VHfAlC (P-3m1, no. 164), (0001) face by ML-RPBE -> adsorption energy of H by RPBE -1.28 eV
SrFe2O4 (Pnma), (010) surface by an ML model of the study of adsorption in HSE06+D4 (starting from r2SCAN's structures) -> adsorption energy of F by HSE06+D4 -0.36 eV
Pd2BiSb (P-6m2, no. 187), (11-22) face by ML-r2SCAN+rVV10 -> surface energy 1.01 J/m²
P-4m2 InGaAs2(001) [zincblende (100)]/I4/m Ba2CaWO6(001) stack by ML-r2SCAN+rVV10 with HSE06 band edges -> valence offset (film less substrate) 3.04 eV
ZnCo(OCN)4 (I-4, no. 82) by ML-r2SCAN -> hole mass 23.4 m_e
a-W59Mo28N13 (at.%) by ML-r2SCAN (remark: a learned potential made the glass) -> density 15.25 g/cm³
CeSc9BeGe7 (Amm2, no. 38) by ML-r2SCAN+rVV10 -> shear modulus 64 GPa
Na3WF8 (C2/c, no. 15) by ML-r2SCAN+U -> shear modulus 18.2 GPa